Estimated by a model fitted to DFT

Crystal, Method, Remark, Result
film of BaO2 (001) on Ba4As2O (001), ML-r2SCAN+rVV10, -, interface separation energy 0.7 J/m²
film of CdAs2 (100) on CaGa2As2 (10-14), ML-r2SCAN+rVV10, -, interface separation energy 0.8 J/m²
film of Mo (110) on SiTe2 (01-11), ML-r2SCAN+rVV10, -, interface separation energy 3.3 J/m²
film of tetragonal ZrO2 (001) on Cu2SiS3 (010), ML-r2SCAN+rVV10, -, interface separation energy 0.8 J/m²
film of NdGa2 (10-12) on Ca4Al6O13 (100), ML-r2SCAN+rVV10, this method failed a lab check: work of separation, interface separation energy 1.6 J/m²
Al (001) deposited on Sc-terminated ScB2 (11−21), ML-r2SCAN+rVV10, "this method has passed no lab check, and failed one on pairs that react", work of interfacial separation per unit area 2.1 J/m²
film of Ca (100) on NiSb (10-11), ML-r2SCAN+rVV10, -, interface separation energy 2.1 J/m²
film of Nb3Au (110) on TaN (10-10) [P-62m], ML-r2SCAN+rVV10, -, interface separation energy 4.6 J/m²